According to ML-r²SCAN, Ag4 F48 Nb1 Ta7 [P1] has an effective mass of a hole (m*_h) of 21.6 m_0. According to ML-r2SCAN+rVV10 with HSE06 band edges, a nitrogen substitutional on tellurium in Be2 S4 Te1 Zn3 [I4̄m2] (remark: further charges may be stable) has a transition level ε(-/0) measured from the VBM of 0.08 eV. At the ML-r²SCAN level, In1 Sn3 [P4̄2m] shows an estimated bandgap energy of 0.00 eV. At the ML-r2SCAN with HSE06's shift level, amorphous Al₀.₈₂Sr₀.₁₂Zr₀.₀₆O₁.₄₇ (remark: a learned potential made the glass; this method failed a lab check) shows an estimated E_g (Tauc) of 5.67 eV. At the ML-r²SCAN level, B1 F2 O3 Rb1 Zn2 [R32] shows a ΔE_f of -2.40 eV per atom. At the ML-r²SCAN level, Al5 C3 N1 [P6₃mc] shows a low-frequency dielectric constant of 15.1. At the ML-r2SCAN+rVV10 level, CdS (100) [F4̄3m] on a Cu₂CdSiTe₄ (103) [I4̄2m] substrate (remark: this method failed a lab check) shows a work of interfacial separation of 1.10 J m-2. According to ML-r2SCAN+rVV10 with HSE06 band edges, an indium antisite on the tellurium site in In2 Pb1 S1 Sr1 Te4 [Cc] (in the growth that favours it most) (remark: further charges may be stable) has a ΔH_f (E_F = E_VBM + E_g/2) of 1.83 eV. At the ML-r2SCAN+rVV10 level, the Pb (001)/BeAl₂O₄ (100) (olivine type) interface (remark: this method failed a lab check) shows a work of separation (WoS) of 0.81 J m-2. At the ML-r2SCAN+rVV10 level, amorphous Hf₀.₅₆La₀.₂₃Si₀.₂₁O₁.₈₈₅ (remark: a learned potential made the glass) shows an energy of formation of -3.60 eV per atom. According to ML-r²SCAN, a (112̄0)-oriented surface of strontium disilicide (SrSi₂) [P6/mmm] has a work function Φ of 3.31 eV. According to ML-r²SCAN, a (100)-oriented surface of beryllium sulfide (BeS) [P4₂/mnm] (from the bulk band edges) has a valence band maximum below the vacuum level of 6.75 eV.